Machine-learning estimates, not calculations

estimated r2SCAN+rVV10 run on Fm3̄m Mg₂Sn(110) deposited on Fm3̄m BaTe(100) finished: work of interfacial separation = 0.45 J m-2
estimated r2SCAN+rVV10 run on interface between Ti(0001) and Ti-terminated 312 MAX-structured Ti₃SiC₂(0001) (remark: this method has passed no lab check, and failed one on pairs that react) finished: work of separation (WoS) = 4.12 J m-2
estimated r2SCAN+rVV10 run on Pnma Ca₂Ge(001) deposited on Fm3̄m LaN(100) finished: work of interfacial separation = 0.84 J m-2
estimated r2SCAN+rVV10 run on Cmcm TiSi2(021) on P21/m NbSe3(10-1) finished: work of interfacial separation = 0.73 J m-2
estimated r2SCAN+rVV10 run on I4/mmm TiGa₃(001) deposited on Pm3̄n Nb₃Au(111) finished: work of interfacial separation = 3.43 J m-2
estimated r2SCAN+rVV10 run on Pbcn Mo₂C(111) deposited on P2₁/c La₂SiO₅(101̄) (remark: this method failed a lab check: work of separation) finished: work of interfacial separation = 1.36 J m-2
estimated r2SCAN+rVV10 run on P-3m1 Sb2Te(0001) on C2/c Ta2O5(100) (remark: this method failed a lab check: work of separation) finished: work of interfacial separation = 0.32 J m-2
estimated r2SCAN+rVV10 run on P6₃/mmc Ti₃AlC₂(0001) deposited on P4̄2₁m BaTe₃(100) (remark: this method failed a lab check: work of separation) finished: work of interfacial separation = 3.26 J m-2